Surrogate-model predictions for possibly hypothetical materials.

When indium(101) on a rubidium selenide (111) substrate, lattice match 2 is calculated with ML-r²SCAN+rVV10 (remark: this method failed a lab check), the ideal work of separation (W_sep) is 0.4 J/m2.
We ran ML-r²SCAN+rVV10 on ruthenium monosilicide (100) on a rhombohedral alumina(0001) substrate, lattice match 2 (remark: this method failed a lab check) and found that its ideal work of separation (W_sep) is 1.5 J/m2.
When radium(110) on a copper gallium telluride (103) substrate is calculated with ML-r²SCAN+rVV10 (remark: this method failed a lab check), the ideal work of separation (W_sep) is 1.6 J/m2.
We ran ML-r²SCAN+rVV10 on arsenic telluride (201) on an indium arsenide (110) substrate (remark: this method failed a lab check) and found that its ideal work of separation (W_sep) is 0.3 J/m2.
We ran ML-r²SCAN+rVV10 on xenon(100) on a Cu6Sn5(100) substrate, lattice match 2 (remark: this method failed a lab check) and found that its ideal work of separation (W_sep) is 0.2 J/m2.
When hafnium diboride (0001) on a zirconium silicate (100) substrate is calculated with ML-r²SCAN+rVV10 (remark: this method failed a lab check), the ideal work of separation (W_sep) is 2.2 J/m2.
When AlInP2(001) [zincblende (100)] on a hexagonal cadmium sulfide (11-20) substrate is calculated with ML-r²SCAN+rVV10 (remark: this method failed a lab check), the ideal work of separation (W_sep) is 0.9 J/m2.
When YGe(111) on a distrontium silicide (001) substrate is calculated with ML-r²SCAN+rVV10 (remark: this method failed a lab check), the ideal work of separation (W_sep) is 1.1 J/m2.
We ran ML-r²SCAN+rVV10 on RbLuO2(10-14) on a cubic carbon(110) substrate (remark: this method failed a lab check) and found that its ideal work of separation (W_sep) is 1.1 J/m2.
When AuSn(10-11) on a dysprosium oxytelluride (103) substrate is calculated with ML-r²SCAN+rVV10 (remark: this method failed a lab check), the ideal work of separation (W_sep) is 1.0 J/m2.
When silver(100) on a barium tungstate (112) substrate is calculated with ML-r²SCAN+rVV10 (remark: this method failed a lab check), the ideal work of separation (W_sep) is 0.6 J/m2.
We ran ML-r²SCAN+rVV10 on LaMg3(100) on a SrN6(011) substrate (remark: this method failed a lab check) and found that its ideal work of separation (W_sep) is 1.2 J/m2.
When zinc rhodium oxide (110) on a ZrGeTe4(010) substrate is calculated with ML-r²SCAN+rVV10 (remark: this method failed a lab check), the ideal work of separation (W_sep) is 1.2 J/m2.
When scandium monoselenide (100) on a LiPd(10-11) substrate is calculated with ML-r²SCAN+rVV10 (remark: this method failed a lab check), the ideal work of separation (W_sep) is 1.5 J/m2.
When strontium hafnate (010) on a MgPd(100) substrate, lattice match 3 is calculated with ML-r²SCAN+rVV10 (remark: this method failed a lab check), the ideal work of separation (W_sep) is 1.7 J/m2.
When rhombohedral indium monoselenide (0001) on a calcium hydride (100) substrate is calculated with ML-r²SCAN+rVV10 (remark: this method failed a lab check), the ideal work of separation (W_sep) is 0.3 J/m2.
When P6/mmm ThNi2(10-11) on Fd-3m Si(100) is calculated with ML-r²SCAN+rVV10 (remark: this method failed a lab check), the ideal work of separation (W_sep) is 3.1 J/m2.
We ran ML-r²SCAN+rVV10 on NbAu2(10-10) on a SmSF(001) substrate (remark: this method failed a lab check) and found that its ideal work of separation (W_sep) is 2.1 J/m2.
When potassium chloride (100) on a lithium oxide (111) substrate is calculated with ML-r²SCAN+rVV10 (remark: this method failed a lab check), the ideal work of separation (W_sep) is 0.2 J/m2.
We ran ML-r²SCAN+rVV10 on indium disilicate (010) on a potassium arsenide (0001) substrate (remark: this method failed a lab check) and found that its ideal work of separation (W_sep) is 1.6 J/m2.
We ran ML-r²SCAN+rVV10 on CuMnAs(001) on a hexagonal molybdenum disulfide (0001) substrate (remark: this method failed a lab check) and found that its ideal work of separation (W_sep) is 1.2 J/m2.
When Pmc21 InGaN2(100) [wurtzite (11-20)] on Fm-3m CaS(100) is calculated with ML-r²SCAN+rVV10 (remark: this method failed a lab check), the ideal work of separation (W_sep) is 1.2 J/m2.
When tin telluride (100) on an indium oxide (100) substrate, lattice match 3 is calculated with ML-r²SCAN+rVV10 (remark: this method failed a lab check), the ideal work of separation (W_sep) is 1.4 J/m2.
We ran ML-r²SCAN+rVV10 on scandium aluminate (001) on a barium hexafluorogermanate (10-10) substrate (remark: this method failed a lab check) and found that its ideal work of separation (W_sep) is 0.9 J/m2.